Machine-learning estimates, not calculations

Calculations on hexagonal holmium(0001) on top of tetragonal magnesium fluoride (100) with ML-predicted r2SCAN+rVV10 (remark: this method failed a lab check: work of separation) yield a work of separation of 0.91 J/m².
Calculations on the sodium(110)/calcium molybdate (112) interface with ML-predicted r2SCAN+rVV10 (remark: this method failed a lab check: a work of adhesion's change between two substrates) yield a work of separation of 0.71 J/m².
Calculations on P21/c SrNb2O6(010) on Fm-3m BaF2(110) with ML-predicted r2SCAN+rVV10 yield a work of separation of 0.67 J/m².
Calculations on cubic lithium selenide (110) on top of hexagonal sodium peroxide (10-10) with ML-predicted r2SCAN+rVV10 yield a work of separation of 1.26 J/m².
With ML-predicted r2SCAN+rVV10, we obtain for cubic SrMg(111) on top of tetragonal Ba2OTe(001) (remark: this method failed a lab check: work of separation) a work of separation of 0.53 J/m².
With ML-predicted r2SCAN+rVV10, we obtain for orthorhombic V3B4(001) on top of cubic zinc sulfide (110) (remark: this method failed a lab check: work of separation) a work of separation of 1.85 J/m².
Calculations on pyrochlore bismuth iridate (111) on top of monoclinic tantalum diantimonide (10-1) with ML-predicted r2SCAN+rVV10 yield a work of separation of 1.44 J/m².
Calculations on cubic tantalum nitride (100) on top of hexagonal aluminum diboride (0001) with ML-predicted r2SCAN+rVV10 yield a work of separation of 3.6 J/m².
With ML-predicted r2SCAN+rVV10, we obtain for R-3m PdCoO2(01-15) on Pnma Cr3C(001) a work of separation of 4.54 J/m².
With ML-predicted r2SCAN+rVV10, we obtain for D022 NbGa3(001) on top of rhombohedral RbLaO2(10-14) (remark: this method failed a lab check: work of separation) a work of separation of 0.92 J/m².
With ML-predicted r2SCAN+rVV10, we obtain for P6222 NbGe2(10-10) on F-43m InP(110) (remark: this method failed a lab check: work of separation) a work of separation of 1.56 J/m².
With ML-predicted r2SCAN+rVV10, we obtain for Pnma Ba3GeO(010) on Pnma Cd2GeAs4(001) a work of separation of 1.03 J/m².
Calculations on cubic ScPdSb(110) on top of cubic zinc diselenide (110) with ML-predicted r2SCAN+rVV10 yield a work of separation of 1.94 J/m².
With ML-predicted r2SCAN+rVV10, we obtain for tetragonal iron palladium (001) on top of tetragonal titanium trialuminide (001) a work of separation of 4.81 J/m².
With ML-predicted r2SCAN+rVV10, we obtain for orthorhombic scandium monosilicide (010) on top of trigonal magnesium chloride (0001) (remark: this method failed a lab check: work of separation) a work of separation of 0.28 J/m².
Calculations on cubic barium zirconate (110) on top of rhombohedral indium fluoride (01-12) with ML-predicted r2SCAN+rVV10 yield a work of separation of 2.13 J/m².
Calculations on monoclinic tantalum triselenide (001) on top of tetragonal Ti3Ge(110) with ML-predicted r2SCAN+rVV10 yield a work of separation of 1.96 J/m².
With ML-predicted r2SCAN+rVV10, we obtain for the barium(110)/rutile-type silica(100) interface (remark: this method failed a lab check: a work of adhesion's change between two substrates) a work of separation of 0.99 J/m².
Calculations on tetragonal lead titanate (100) on top of monoclinic hafnium triselenide (001) with ML-predicted r2SCAN+rVV10 yield a work of separation of 0.44 J/m².
With ML-predicted r2SCAN+rVV10, we obtain for the iron(110)/Al2SiO5(101) interface (remark: this method failed a lab check: a work of adhesion's change between two substrates) a work of separation of 1.22 J/m².
With ML-predicted r2SCAN+rVV10, we obtain for the zirconium(0001)/ceria(110) interface (remark: this method failed a lab check: a work of adhesion's change between two substrates) a work of separation of 3.64 J/m².
With ML-predicted r2SCAN+rVV10, we obtain for P63/mmc Er(10-11) on I4/mmm Na2HgO2(001) (remark: this method failed a lab check: work of separation) a work of separation of 2.86 J/m².
Calculations on orthorhombic Pt2Ge3(100) on top of orthorhombic Ru5Si3(010) with ML-predicted r2SCAN+rVV10 yield a work of separation of 3.44 J/m².
Calculations on R-3c TeO3(01-12) on R-3m CuInO2(11-20) with ML-predicted r2SCAN+rVV10 yield a work of separation of 1.64 J/m².
Calculations on hexagonal molybdenum disulfide (0001) on top of trigonal Ge2As2Te5(0001) with ML-predicted r2SCAN+rVV10 yield a work of separation of 0.31 J/m².
Calculations on cubic AuZn(111) on top of α2-Ti3Al(10-10) with ML-predicted r2SCAN+rVV10 yield a work of separation of 3.42 J/m².
Calculations on cubic indium arsenide (111)A on top of rhombohedral Sb2Te2Se(0001) with ML-predicted r2SCAN+rVV10 yield a work of separation of 0.31 J/m².
With ML-predicted r2SCAN+rVV10, we obtain for cubic YZn(100) on top of cubic tantalum carbide (100) a work of separation of 2.67 J/m².
Calculations on tetragonal Nb4N5(100) on top of tetragonal Ti5Se4(110) with ML-predicted r2SCAN+rVV10 yield a work of separation of 1.69 J/m².
Calculations on the strontium(111)/C49-type titanium disilicide (111) interface with ML-predicted r2SCAN+rVV10 (remark: this method has passed no lab check, and failed one on pairs that react) yield a work of separation of 1.73 J/m².
Calculations on hexagonal cadmium(0001) on top of fluorite-type nickel disilicide (111) with ML-predicted r2SCAN+rVV10 yield a work of separation of 1.26 J/m².
With ML-predicted r2SCAN+rVV10, we obtain for P63/mmc Ti2AlN(0001) on P-6m2 WC(10-11) a work of separation of 5.1 J/m².